Surrogate-model predictions

wurtzite gallium nitride, beryllium–nitrogen complex (Be_i–N_i) by ML-HSE06 → pair binding energy (EF at midgap, isolated defects minus complex) 1.26 eV
2H-molybdenum disulfide (P63/mmc), tin-for-molybdenum substitution next to a vanadium interstitial by estimated HSE06 → pair binding energy (Sn_Mo⁻² + vanadium_i⁺² -> (Sn_Mo–vanadium_i)⁰, isolated defects minus complex) 1.94 eV
magnesium oxide (MgO) (Fm-3m), carbon–sodium complex (C_O–Na_i) by ML-predicted HSE06 → pair binding energy (C_O⁺⁶ + Na_i⁺¹ -> (C_O–Na_i)⁺⁷, isolated defects minus complex) -1.97 eV
baddeleyite-type hafnium oxide, cadmium–chromium complex (Cd_Hf–Cr_i) by surrogate HSE06 → pair binding energy (Cd_Hf⁻² + Cr_i⁺³ -> (Cd_Hf–Cr_i)⁺¹, isolated defects minus complex) 2.27 eV
zinc-blende gallium arsenide (F-43m), gallium–fluorine complex (Ga_As–F_i) by surrogate HSE06 → pair binding energy (Ga_As⁻¹ + F_i⁻¹ -> (Ga_As–F_i)⁻², isolated defects minus complex) 0.1 eV
zinc-blende SiGe (F-43m), nitrogen–hydrogen complex (N_Si–H_i), an ordered alloy by surrogate HSE06 → pair binding energy (neutral pair from neutral constituents, isolated defects minus complex) 2.07 eV
4H-silicon carbide (P63mc), fluorine–tellurium complex (F_C–Te_Si) by surrogate HSE06 → pair binding energy (F_C⁺¹ + Te_Si⁺² -> (F_C–Te_Si)⁺³, isolated defects minus complex) 0.71 eV
cubic BAs (F-43m), F on As's site next to interstitial Be by ML-HSE06 → pair binding energy (EF at the VBM, isolated defects minus complex) 1.05 eV